Estimates from a network trained on simulations (not calculations).

[ML-r2SCAN] NbMo2Al [P4_2/mmc], (112) face: work function = 4.1 eV
[ML-r2SCAN] Cr3Pd7 [C2/m], (130) surface: work function = 4.5 eV
[ML-r2SCAN] V5GeSi2 [I4/mcm], (301) face: work function = 4.2 eV
[ML-r2SCAN] Rh3Ge [I4/mcm], (101) face: work function = 4.8 eV